Crystal; Symmetry; Case; Theory; Remark; Transition level above valence band (0/-1) [eV]
Al4CoO8Zn; P1; Cu incorporated on the Zn sublattice; ML-HSE; further charges may be stable; 2.91
Ba2SnO4 (dibarium stannate); I4/mmm; K incorporated on the Ba sublattice; ML-r2SCAN with HSE06 band edges; further charges may be stable; 0.88